Neural-network predictions

ML-r2SCAN+rVV10 with HSE06 band edges predicts that the As(0001)/single-layer SnS₂ junction (remark: this method failed a lab check) has an electron barrier of 0.20 eV.
ML-r2SCAN+rVV10 predicts that HfZr₃Cl₈O₂₈ (space group P1̄) has an energy of formation of -1.19 eV/atom.
ML-r2SCAN with HSE06 band edges predicts that YGa2 on InAlAs2(001) (remark: this method failed a lab check) has an electron barrier of 0.31 eV.
ML-r2SCAN+rVV10 gives amorphous (TiO₂)₀.₇₂(HfO₂)₀.₂₈ (remark: a learned potential made the glass) a formation energy of -3.43 eV/atom.
ML-HSEsol predicts that BaIn2Ta2O9 (space group I4/mmm) (remark: without LO-TO splitting) has a top optical phonon of 865 cm-1.
ML-DFT-r2SCAN predicts that largely disordered RuTa on a HfO₂ substrate (remark: a learned potential made the glass; this method failed a lab check) has an effective work function of 3.97 eV.
ML-r2SCAN+rVV10 with HSE06 band edges predicts that a F-on-S substitution in Ag₃NbSe₂S₂ (space group Cmm2) (remark: further charges may be stable) has a transition level above valence band (0/-1) of 1.76 eV.
ML-r2SCAN+rVV10 predicts that a cubic NbIr₃(110)/cubic AlAs(110) junction, lattice match 3 (remark: this method failed a lab check) has a work of separation of 3.55 J/m².
ML-HSE06 + SOC predicts that the Al₀.₆₂₅Ga₀.₃₇₅As₀.₂₅Sb₀.₇₅/Ga₀.₀₆₂₅Al₀.₉₃₇₅Sb interface (substrate: GaSb(001)) (remark: this method failed a lab check) has a hole barrier from the first layer into the second of 0.06 eV.
ML-r2SCAN with HSE06 band edges gives interstitial O in Li2ZnOsO6 (space group R3) (remark: further charges may be stable) a transition level above valence band (+1/0) of 1.37 eV.
ML-DFT-r2SCAN gives Y₃TiIr₈ (space group R3m) a plasma frequency of 2.72 eV.
ML-r2SCAN+rVV10 gives C₅H₁₅NO₇As₂ (space group P1̄) a hole mass of 14.3 m_e.
ML-r2SCAN+rVV10 gives the rock salt-structured KCl(001)–CuPd(110) interface (remark: this method failed a lab check) a work of separation of 0.52 J/m².
ML-DFT-r2SCAN gives Na₂ScTi₆AlO₁₆ (space group P1) a bulk modulus of 133 GPa.
ML-DFT-PBEsol predicts that NbPO₅ (space group C2/c) has an energy of formation of -2.44 eV/atom.
ML-r2SCAN+rVV10 predicts that a dilute P solute in Sb (space group R-3m) has a heat of solution from its element of 0.44 eV.